Estimates, from a fitted model

Each compound, then its ML-estimated bulk modulus [GPa]
KBi4Te6 (potassium bismuth telluride) is 31.7
HfCrN (hafnium chromium nitride) is 220
MgCl2O6 is 21.3
Ba5As3 (barium arsenide) (space group P4/ncc) is 32.6
Te3Cr0.2Sb1.8 is 35.8
Bi0.15Sb1.85Te3 is 37.0
Be4Ge2O9H2 (space group Cmc21) is 77
Ba0.42Ni4Sb8.1Sn3.9 is 76